Estimated by a model fitted to DFT

[surrogate r2SCAN+rVV10] R-3m Bi4Se3(0001) on Fm-3m LiCl(100) (remark: this method failed a lab check: work of separation): ideal work of separation (W_sep) = 0.25 J/m²
[surrogate r2SCAN+rVV10] film of Mo5Si3 (101) on NbPd3 (101): ideal work of separation (W_sep) = 4.74 J/m²
[surrogate r2SCAN+rVV10] Os(0001) on BeO(10−10) (wurtzite structure) (remark: this method failed a lab check: a work of adhesion's change between two substrates): separation work = 1 J/m²
[surrogate r2SCAN+rVV10] film of Ru2Si (001) on BaPd (111): ideal work of separation (W_sep) = 2.23 J/m²
[surrogate r2SCAN+rVV10] C2/m Nb6C5(11-1) on P6/mmm HfB2(0001): ideal work of separation (W_sep) = 4.51 J/m²
[surrogate r2SCAN+rVV10] film of TaS3 (10-2) on BaSe (100) (remark: this method failed a lab check: work of separation): ideal work of separation (W_sep) = 0.29 J/m²
[surrogate r2SCAN+rVV10] film of Nb2AlC (0001) on CaCrO4 (110) (remark: this method failed a lab check: work of separation): ideal work of separation (W_sep) = 3.04 J/m²
[surrogate r2SCAN+rVV10] film of BaZnO2 (01-12) on InN (11-20): ideal work of separation (W_sep) = 1.47 J/m²
[surrogate r2SCAN+rVV10] P63/mmc NbSe2(0001) on I4/mcm AgAuF4(112) (remark: this method failed a lab check: work of separation): ideal work of separation (W_sep) = 0.26 J/m²
[surrogate r2SCAN+rVV10] film of Mo3Si (100) on Fe2B (001): ideal work of separation (W_sep) = 4.8 J/m²
[surrogate r2SCAN+rVV10] Fm-3m LiF(100) on Immm Rb2PtS2(011): ideal work of separation (W_sep) = 0.29 J/m²
[surrogate r2SCAN+rVV10] film of BaAg2 (011) on Zn (0001): ideal work of separation (W_sep) = 1.25 J/m²
[surrogate r2SCAN+rVV10] film of Ni2In3 (0001) on GaP (110) (remark: this method failed a lab check: work of separation): ideal work of separation (W_sep) = 1.23 J/m²
[surrogate r2SCAN+rVV10] film of SrRuO3 (010) on CaS (100) (remark: this method failed a lab check: work of separation): ideal work of separation (W_sep) = 2.48 J/m²
[surrogate r2SCAN+rVV10] film of PdGe (101) on SiTe2 (10-10): ideal work of separation (W_sep) = 1.18 J/m²
[surrogate r2SCAN+rVV10] film of PaN (100) on BaTe2 (101) (remark: this method failed a lab check: work of separation): ideal work of separation (W_sep) = 1.55 J/m²
[surrogate r2SCAN+rVV10] film of CrB (111) on PbClF (001) (remark: this method failed a lab check: work of separation): ideal work of separation (W_sep) = 0.54 J/m²
[surrogate r2SCAN+rVV10] CuAu (101) on top of ZnGa2O4 (001) (spinel type) (remark: this method failed a lab check: a work of adhesion's change between two substrates): separation work = 0.98 J/m²
[surrogate r2SCAN+rVV10] P63/mmc MnSb(10-10) on Pmmn CuTe(001): ideal work of separation (W_sep) = 0.35 J/m²
[surrogate r2SCAN+rVV10] P6/mmm YSi2(11-20) on I4/mcm BaTe2(112) (remark: this method failed a lab check: work of separation): ideal work of separation (W_sep) = 0.85 J/m²
[surrogate r2SCAN+rVV10] film of FeAl6 (001) on ZrN (100): ideal work of separation (W_sep) = 1.84 J/m²
[surrogate r2SCAN+rVV10] film of RbSmO2 (0001) on AgYTe2 (100): ideal work of separation (W_sep) = 0.3 J/m²
[surrogate r2SCAN+rVV10] Pm-3m ScRh3(111) on R-3m Sr3V2O8(0001) (remark: this method failed a lab check: work of separation): ideal work of separation (W_sep) = 1.26 J/m²
[surrogate r2SCAN+rVV10] I4/m Ti5Te4(110) on Pnma Pt2Ge3(100): ideal work of separation (W_sep) = 1.54 J/m²
[surrogate r2SCAN+rVV10] film of Pd16S7 (110) on α-W (110): ideal work of separation (W_sep) = 4.23 J/m²
[surrogate r2SCAN+rVV10] film of Nb3Ge (111) on β-MoTe2 (001): ideal work of separation (W_sep) = 1.92 J/m²
[surrogate r2SCAN+rVV10] film of AuBr (001) on TiO2 (100) (P42/mnm): ideal work of separation (W_sep) = 0.2 J/m²
[surrogate r2SCAN+rVV10] film of V3Sb (110) on In4Se3 (010) (remark: this method failed a lab check: work of separation): ideal work of separation (W_sep) = 2.28 J/m²
[surrogate r2SCAN+rVV10] P6/mmm BaAg5(10-10) on C2/c CaGa4O7(100) (remark: this method failed a lab check: work of separation): ideal work of separation (W_sep) = 2.01 J/m²
[surrogate r2SCAN+rVV10] film of PdTe (10-11) on Co2MnGa (111): ideal work of separation (W_sep) = 2.83 J/m²
[surrogate r2SCAN+rVV10] film of MgMoN2 (10-10) on OsAs2 (010): ideal work of separation (W_sep) = 1.87 J/m²
[surrogate r2SCAN+rVV10] film of Sn (100) on TiGe2 (111): ideal work of separation (W_sep) = 1.11 J/m²